# Values estimated by a neural network for materials that may not exist (not simulated directly)

We ran ML-r²SCAN+rVV10 on the (0001) surface plane of Ce-In compound Ce$_2$In (P6$_3$/mmc) and found that its work function Φ is 2.92 eV.
We ran ML-vdW-DF-cx on CrS$_2$ (chromium disulfide) (I4$_1$22) and found that its formation energy per atom is -0.56 eV atom⁻¹.
When amorphous zinc germanium tungsten oxide (Zn$_{0.58}$Ge$_{0.24}$W$_{0.18}$O$_{1.6}$) is calculated with ML-r²SCAN with HSE06's shift (remark: a learned potential made the glass; this method failed a lab check), the estimated Tauc gap is 3.94 eV.
When ZrSc$_4$SnBi$_2$O$_{16}$ (Cmmm) is calculated with ML-HSE06, the estimated bandgap energy is 2.52 eV.
When the magnesium mercury platinum oxide MgHgPtO$_4$ (Imma) is calculated with ML-r2SCAN, the effective mass of electrons is 0.41 m_0.
When the a-HfO$_2$–ZnSi interface, with 2 interfacial O atoms per nm² is calculated with ML-r2SCAN (remark: a learned potential made the glass; this method failed a lab check), the effective work function of the metal on the dielectric is 3.90 eV.
When the (0001) surface plane of Nb$_2$O$_3$ (niobium(III) oxide) (P6$_3$22) is calculated with ML-RPBE, the O adsorption energy (RPBE) is -1.30 eV.
When (NH$_4$)$_2$NaInBr$_6$ (Cmc2$_1$) is calculated with ML-r2SCAN, the r2SCAN high-frequency relative permittivity is 3.12.